Crystal, Space group, Case, Method, Remark, Acceptor ionization energy (0/−1) [eV]
H1 O2 Si1 Tl1, #52, V_O, ML-DD-RSH-CAM, further charges may be stable, 4.44